Predictions of a model fitted to DFT for possibly hypothetical materials:

At the ML-r2SCAN with HSE06 band edges level, a Ca vacancy in CaSc2Si3O10 in P21/m, monoclinic (in the growth that favours it most) (remark: further charges may be stable) shows a defect formation energy with EF halfway between the VBM and CBM of 0.60 eV.
According to ML-r2SCAN with HSE06 band edges, a Ge vacancy in Be2Ge2Sb3P in C2, monoclinic (in the growth that favours it most) (remark: further charges may be stable) has a defect formation energy with EF halfway between the VBM and CBM of 1.66 eV.
According to an ML model of the study of a defect (r2SCAN, against HSE06's band edges), C substituting for N in Si3N4 in P63/m, hexagonal (remark: further charges may be stable) has a defect formation energy at mid-gap under the most favorable growth conditions of 1.45 eV.
At the ML-r2SCAN with HSE06 band edges level, an O vacancy in Sr2BiAmO6 in P21/c, monoclinic (in the growth that favours it most) (remark: further charges may be stable) shows a defect formation energy with EF halfway between the VBM and CBM of 1.36 eV.
At the ML model of the study of a defect (r2SCAN, against HSE06's band edges) level, Li substituting for Mg in Mg3Zn2O5 in C2/m, monoclinic (remark: further charges may be stable) shows a defect formation energy at mid-gap under the most favorable growth conditions of -0.41 eV.
At the ML-r2SCAN+rVV10 with HSE06 band edges level, Ba substituting for Au in La3Au3Bi4 in I-43d, cubic (in the growth that favours it most) (remark: further charges may be stable) shows a defect formation energy with EF halfway between the VBM and CBM of 5.34 eV.
At the ML model of the study of a defect (r2SCAN, against HSE06's band edges, with one trapped carrier's self-interaction removed) level, Li substituting for Cd in CdSe in P63mc, hexagonal (remark: further charges may be stable) shows a defect formation energy at mid-gap under the most favorable growth conditions of 0.34 eV.
At the ML model of the study of a defect (r2SCAN, against HSE06's band edges) level, a S interstitial defect in Zn2SnSiP4 in I-4, tetragonal (remark: further charges may be stable) shows a defect formation energy at mid-gap under the most favorable growth conditions of 2.92 eV.
At the ML-r2SCAN+rVV10 with HSE06 band edges level, Mg substituting for Zr in Mn3ZrS5 in Cm, monoclinic (in the growth that favours it most) (remark: further charges may be stable) shows a defect formation energy with EF halfway between the VBM and CBM of 0.53 eV.
According to ML-r2SCAN with HSE06 band edges, Cu on Zr's site in BaCu2ZrS4 in I222 (in the growth that favours it most) (remark: further charges may be stable) has a defect formation energy with EF halfway between the VBM and CBM of 0.60 eV.
According to ML-r2SCAN with HSE06 band edges, Cu substituting for Zn in Hf9ZnCN14 in P-1, triclinic (in the growth that favours it most) (remark: further charges may be stable) has a defect formation energy with EF halfway between the VBM and CBM of 0.96 eV.
According to ML-r2SCAN with HSE06 band edges, Mg substituting for Te in CdTeO4 in P2/c, monoclinic (in the growth that favours it most) (remark: further charges may be stable) has a defect formation energy with EF halfway between the VBM and CBM of 6.15 eV.
According to ML-r2SCAN with HSE06 band edges, Se substituting for P in Ag2P3 in C2/m, monoclinic (in the growth that favours it most) (remark: further charges may be stable) has a defect formation energy with EF halfway between the VBM and CBM of 0.95 eV.
At the ML-r2SCAN with HSE06 band edges level, Li substituting for Ga in RuGa2 in Pnnm, orthorhombic (in the growth that favours it most) (remark: further charges may be stable) shows a defect formation energy with EF halfway between the VBM and CBM of 0.65 eV.
According to an ML model of the study of a defect (r2SCAN, against HSE06's band edges), Al substituting for Si in Ge2SiN4 in R-3, rhombohedral (remark: further charges may be stable) has a defect formation energy at mid-gap under the most favorable growth conditions of 0.65 eV.
At the ML-r2SCAN with HSE06 band edges level, Cu substituting for Al in ZnAl2O4 in Fd-3m, cubic (in the growth that favours it most) (remark: further charges may be stable) shows a defect formation energy with EF halfway between the VBM and CBM of 0.90 eV.
At the ML-r2SCAN+rVV10 with HSE06 band edges level, Se substituting for P in In5As3P2 in R3m, rhombohedral (in the growth that favours it most) (remark: further charges may be stable) shows a defect formation energy with EF halfway between the VBM and CBM of -0.24 eV.
At the ML-r2SCAN with HSE06 band edges level, Li substituting for Zn in BeZnGe2As4 in I-4, tetragonal (in the growth that favours it most) (remark: further charges may be stable) shows a defect formation energy with EF halfway between the VBM and CBM of 0.24 eV.
At the ML-r2SCAN with HSE06 band edges level, Li substituting for Zn in BaSrZn2O2Se2 in P3m1, trigonal (in the growth that favours it most) (remark: further charges may be stable) shows a defect formation energy with EF halfway between the VBM and CBM of 0.41 eV.
At the ML model of the study of a defect (r2SCAN+rVV10, against HSE06's band edges) level, Sn on S's site in LiZn8Be6AlS16 in P1 (remark: further charges may be stable) shows a defect formation energy at mid-gap under the most favorable growth conditions of 3.25 eV.
According to ML-r2SCAN with HSE06 band edges, O substituting for N in MgHfN2 in I41/amd, tetragonal (in the growth that favours it most) (remark: further charges may be stable) has a defect formation energy with EF halfway between the VBM and CBM of -0.69 eV.
At the ML-r2SCAN+rVV10 with HSE06 band edges level, the Al self-interstitial in Fr2NaAlP2 in Ibam, orthorhombic (in the growth that favours it most) (remark: further charges may be stable) shows a defect formation energy with EF halfway between the VBM and CBM of 2.48 eV.
According to ML-r2SCAN with HSE06 band edges, Br vacancy in Pb2(PrO3)Br in P321 (in the growth that favours it most) (remark: further charges may be stable) has a defect formation energy with EF halfway between the VBM and CBM of 0.29 eV.
At the ML-r2SCAN+rVV10 with HSE06 band edges level, a C interstitial defect in V2O3(SeO3)2 in P21/c, monoclinic (in the growth that favours it most) (remark: further charges may be stable) shows a defect formation energy with EF halfway between the VBM and CBM of 1.06 eV.